Machine-learning estimates, not calculations

- cubic LaRh2(110)/tetragonal Si3Ge(112) [diamond structure (110)] interface: ML-predicted r2SCAN+rVV10 (remark: this method failed a lab check: work of separation) W_sep 3.6 J/m^2
- Ba(110) deposited on C-terminated Ti3AlC(111) (antiperovskite structure): ML-predicted r2SCAN+rVV10 (remark: this method has passed no lab check, and failed one on pairs that react) W_sep 2.1 J/m^2
- CdSb-type ZnAs(100)/rhombohedral LaAlO3(01-12) interface: ML-predicted r2SCAN+rVV10 W_sep 1.4 J/m^2
- Fdd2 Y3Ge5(010) on P-3m1 NiTe2(0001): ML-predicted r2SCAN+rVV10 W_sep 1.1 J/m^2
- rock-salt HoS(100)/L21 Co2MnAl(110) interface: ML-predicted r2SCAN+rVV10 W_sep 2.1 J/m^2
- hexagonal MoTe2(0001)/scheelite-type HfGeO4(112) interface: ML-predicted r2SCAN+rVV10 W_sep 0.5 J/m^2
- hexagonal Nb2GaC(0001)/monoclinic NbTe2(20-1) interface: ML-predicted r2SCAN+rVV10 W_sep 2.2 J/m^2
- F-43m CdTe(110) on R-3m CuInO2(01-12): ML-predicted r2SCAN+rVV10 W_sep 0.5 J/m^2
- hexagonal Ti2InN(0001)/bcc Mo(110) interface: ML-predicted r2SCAN+rVV10 W_sep 5.1 J/m^2
- tetragonal FePt(001)/hexagonal WS2(0001) interface: ML-predicted r2SCAN+rVV10 (remark: this method failed a lab check: work of separation) W_sep 1.6 J/m^2
- D0a TaNi3(010)/fcc Rh(111) interface: ML-predicted r2SCAN+rVV10 W_sep 5.3 J/m^2
- MoSi2-type TaNi2(110)/hexagonal V2AlC(0001) interface: ML-predicted r2SCAN+rVV10 W_sep 5.1 J/m^2